Machine-learning estimates for known or invented materials (not calculations).

* Ga2GeTe in I-42d, Mg on Ga's site: ML-r2SCAN+rVV10 with HSE06 band edges (remark: further charges may be stable) (−1/0) defect level above the top of the valence band 0.08 eV
* Dy4V2O11 in P-1, V vacancy: ML-r2SCAN with HSE06 band edges (remark: further charges may be stable; 4f levels left out) (−1/0) defect level above the top of the valence band 2.00 eV
* SrZnPF in No. 129, substitutional vanadium impurity at the F site: ML-HSE (remark: further charges may be stable) (−1/0) defect level above the top of the valence band 1.21 eV
* K$_{2}$NaTlAs$_{2}$ in No. 72, substitutional O impurity at the As site: ML-r2SCAN+rVV10 with HSE06 band edges (remark: further charges may be stable) (−1/0) defect level above the top of the valence band 0.77 eV
* Mg$_{3}$B$_{6}$C$_{8}$ in No. 20, C monovacancy: ML-DD-RSH-CAM (remark: further charges may be stable) (−1/0) defect level above the top of the valence band 1.16 eV
* BaSr$_{2}$F$_{6}$ in No. 139, substitutional S impurity at the F site: ML-r2SCAN with HSE06 band edges (remark: further charges may be stable) (−1/0) defect level above the top of the valence band 4.78 eV
* K$_{2}$TiH$_{2}$F$_{8}$ in No. 14, substitutional O impurity at the F site: ML-r2SCAN with HSE06 band edges (remark: further charges may be stable) (−1/0) defect level above the top of the valence band 4.00 eV
* HfPtGe in No. 216, substitutional Al impurity at the Ge site: ML-DD-RSH-CAM (remark: further charges may be stable) (−1/0) defect level above the top of the valence band 0.00 eV